Task: estimate the ML-HSE06+SOC result for the junction between GaAs and Zn0.1875Mg0.8125S0.75Se0.25 grown on InP(110) (remark: this method failed a lab check).
Answer: valence-band edge of GaAs above that of Zn0.1875Mg0.8125S0.75Se0.25 2.0 eV